Task: estimate the ML-r²SCAN+rVV10 with HSE06 band edges result for monolayer Bi2Se3 on Pd(110) (remark: this method failed a lab check).
Answer: electron barrier -0.4 eV

Q: What does ML-r²SCAN+rVV10 with HSE06 band edges give for the Mg (10$\bar{1}$0)/1L Bi$_{2}$Te$_{3}$ junction (remark: this method failed a lab check)?
A: The electron barrier is -0.9 eV.

Task: estimate the ML-r²SCAN+rVV10 with HSE06 band edges result for the Zn (0001)/1L InSe junction (remark: this method failed a lab check).
Answer: electron barrier 0.2 eV

Q: What does ML-r²SCAN+rVV10 with HSE06 band edges give for the Pd (111)/1L GeS junction (remark: this method failed a lab check)?
A: The electron barrier is 1.1 eV.

Task: estimate the ML-r²SCAN+rVV10 with HSE06 band edges result for monolayer MoSSe (Se side down) on Sb(01-12) (remark: this method failed a lab check).
Answer: electron barrier 0.7 eV

Q: What does ML-r²SCAN+rVV10 with HSE06 band edges give for the Y (0001)/1L Sb$_{2}$Te$_{3}$ junction (remark: this method failed a lab check)?
A: The electron barrier is -0.1 eV.

Task: estimate the ML-r²SCAN+rVV10 with HSE06 band edges result for the Sn (100)/1L Bi$_{2}$Te$_{3}$ junction (remark: this method failed a lab check).
Answer: electron barrier -0.6 eV

Q: What does ML-r²SCAN+rVV10 with HSE06 band edges give for the Td-MoTe$_{2}$/1L Bi$_{2}$Te$_{3}$ junction (remark: this method failed a lab check)?
A: The electron barrier is -0.2 eV.